Machine-learning estimates for real and hypothetical materials (not simulated directly):

Calculations on a Se-on-Ge antisite (SeGe) in triclinic Rb$_2$GeSe$_3$ (P$\bar{1}$, #2) with ML-r²SCAN+rVV10 with HSE06 band edges (remark: further charges may be stable) yield a transition level ε(+/0) measured from the VBM of 0.51 eV.

With ML-hybrid DFT (HSE06), we obtain for the S self-interstitial (S$_{i}$) in monoclinic Li$_2$P$_2$S$_6$ (C2/m, #12) (remark: further charges may be stable) a transition level ε(+/0) measured from the VBM of 0.58 eV.